{"compound": "trigonal YHf7Ga16Si8", "space_group": "P-3m1", "method": "ML-r2SCAN meta-GGA", "small-sphere absorption in water over the 700–1350 nm range [μm²/μm³]": 3.47}
{"compound": "hexagonal Gd5Bi3", "space_group": "P6_3/mcm", "method": "ML-r2SCAN+rVV10", "charge-current spin polarization P_j [%]": 38}
{"compound": "AlF3", "space_group": "C222", "method": "ML-r2SCAN+U", "density-of-states mass m_d* for holes [m0]": 10.2}
{"compound": "Ti3Sn2V(PO4)6", "space_group": "R3", "method": "ML-r2SCAN+U", "saturation magnetization [T]": 0.059}